Estimates, from a fitted model

# ML-estimated band gap [electron-volts]
NaCaB$_5$O$_9$ is 5.41
CeRb$_2$Cl$_6$ is 2.94
Sr$_3$P$_2$ is 1.38
Cu1.9Ni0.1O is 2.39
Ag$_{0.6305}$Cu$_{0.0195}$Bi$_{0.45}$Br$_2$ is 2.16
Si$_2$Br$_2$O$_3$ is 6.59
Ba$_{0.94}$Eu$_{0.06}$ZrO$_3$ is 4.19
Sr$_{1.714}$Mg$_{0.05}$H$_{2.529}$Br is 3.43